{"formula": "R-3m RbNdSe2(0001) on P-3m1 CaCd2As2(10-11)", "xc": "ML-r²SCAN+rVV10 with HSE06 band edges", "remark": "4f levels left out", "VBO (film − the substrate) [eV]": 0.0}
{"formula": "Th3Pd4Al4", "sg": "Immm", "xc": "ML-r²SCAN", "predicted band gap [eV]": 0.0}
{"formula": "GaAs0.4375P0.5625/GaP on AlP0.5625Sb0.4375(001)", "xc": "ML-HSE06 with spin–orbit coupling", "remark": "this method failed a lab check", "VBO (first layer − the second layer) [eV]": 0.1}
{"formula": "MoIn on top of a-Al2O3", "xc": "ML-r²SCAN", "remark": "a learned potential made the glass", "unrelaxed interfacial separation energy per unit area [J m-2]": 0.5}
{"formula": "Sn4Sc2O7", "sg": "P21/c", "xc": "ML-r²SCAN", "electron effective mass m* [m_0]": 0.8}
{"formula": "Ti4SbPd", "sg": "P4/mmm", "xc": "ML-r²SCAN", "plasma frequency [eV]": 3.0}
{"formula": "F-43m AgI(111)A/R-3c Al2O3(0001), coincidence cell 3", "xc": "ML-r²SCAN+rVV10", "remark": "this method failed a lab check", "interface separation energy [J m-2]": 0.6}
{"formula": "Ca2Au7", "sg": "Cmcm", "case": "(010) surface", "xc": "ML-r²SCAN", "surface energy σ [J m-2]": 0.8}
{"formula": "Y6Ti2Zn", "sg": "P42/mnm", "xc": "ML-r²SCAN", "predicted band gap [eV]": 0.0}
{"formula": "HfOSe", "sg": "P4/nmm", "case": "for T = 300 K", "xc": "ML-r²SCAN+rVV10", "isotopically pure lattice thermal conductivity [W m⁻¹ K⁻¹]": 13}
{"formula": "WSe2 monolayer supported on Ag(100)", "xc": "ML-r²SCAN+rVV10", "unrelaxed separation energy per unit area [J m-2]": 0.7}
{"formula": "GdSi on AlN(000-1)", "xc": "ML-r²SCAN with HSE06 band edges", "remark": "this method failed a lab check; 4f levels left out", "ΦBn [eV]": 2.8}
{"formula": "Ru(0001) in contact with OsB2(210)", "xc": "ML-r²SCAN+rVV10", "remark": "this method failed a lab check", "work of interfacial separation per unit area [J m-2]": 4.2}
{"formula": "Ag16Cd7PdGe8S32", "sg": "P1", "case": "point defect V_S^{0}, in the sulfur-rich limit", "xc": "ML-r²SCANh", "ΔEf [eV]": 1.4}
{"formula": "SrS3", "sg": "P-421m", "case": "As on S's site", "xc": "ML-HSE", "remark": "further charges may be stable", "trap level Et − Ev (0/-) [eV]": 1.2}
{"formula": "a-Nb–Ta–O (24.3 at.% Nb, 4.3 at.% Ta and 71.4 at.% O)", "xc": "ML-r²SCAN+rVV10", "remark": "a learned potential made the glass", "ΔEf [eV per atom]": -2.9}
{"formula": "TaRu on amorphous HfO2", "xc": "ML-r²SCAN", "remark": "a learned potential made the glass", "unrelaxed interfacial separation energy per unit area [J m-2]": 3.0}
{"formula": "a-ZrSiOH (atomic ratio Zr:Si:O:H = 21:66:3:10, 1.536 g/cc)", "xc": "ML-r²SCAN+rVV10", "remark": "a learned potential made the glass", "E-modulus [GPa]": 63}
{"formula": "ordered CaTe0.75Se0.25", "sg": "P-43m", "case": "point defect Se_i, under the most favorable growth conditions for the defect", "xc": "ML-r²SCAN+rVV10 with HSE06 band edges", "remark": "further charges may be stable", "energy of defect formation with the Fermi level at the gap centre [eV]": 1.3}
{"formula": "Mg2CrV3S8", "sg": "R-3m", "case": "(01-15)-oriented surface, from the bulk band edges", "xc": "ML-HSE", "ionisation energy [eV]": 6.2}
{"formula": "R32 Ni3Se2(10-11)/P4/nmm SrHCl(001) contact", "xc": "ML-r²SCAN+rVV10 with HSE06 band edges", "remark": "this method failed a lab check", "ΦBn [eV]": 2.5}
{"formula": "Nb9Ag3Sn2O26", "sg": "Cm", "xc": "ML-r²SCAN", "electron effective mass m* [m_0]": 1.5}
{"formula": "Mg3SbN", "sg": "Pnma", "xc": "ML-r²SCAN", "electron effective mass m* [m_0]": 0.3}
{"formula": "I-43d Y2C3(100) on F-43m ZnSe(110), fit 2", "xc": "ML-r²SCAN+rVV10 with HSE06 band edges", "remark": "this method failed a lab check", "ΦBn [eV]": 0.6}
{"formula": "Hf3V14N10", "sg": "I41", "case": "point defect v_N^{0}, in the nitrogen-rich limit", "xc": "ML-r²SCAN", "ΔEf [eV]": 2.7}
{"formula": "UNbO3F3", "sg": "P1", "xc": "ML-r²SCAN+U", "electron effective mass m* [m_0]": 5}
{"formula": "AcCrO4Cl", "sg": "C2/m", "case": "(11-1)-oriented surface, from the bulk band edges", "xc": "ML-r²SCAN", "ionisation energy [eV]": 7.9}
{"formula": "Fm-3m BaF2(111) on Fm-3m SrSe(100)", "xc": "ML-r²SCAN+rVV10 with HSE06 band edges", "VBO (film − the substrate) [eV]": -4.8}
{"formula": "As31ZrTe16S32", "sg": "Cm", "case": "(001)-oriented surface", "xc": "ML-r²SCAN+rVV10", "surface energy σ [J m-2]": 0.2}
{"formula": "MgZrTa2O8", "sg": "C2/c", "xc": "ML-HSE", "ε(0)": 19}
{"formula": "graţianite (Bi2MnS4)", "case": "S/Bi site exchange, charge: 0", "xc": "ML-r²SCAN", "formation energy of a close antisite pair [eV]": 2.5}
{"formula": "Cr4SnS8", "sg": "F-43m", "case": "for T = 300 K", "xc": "ML-r²SCAN", "isotopically pure lattice thermal conductivity [W m⁻¹ K⁻¹]": 13}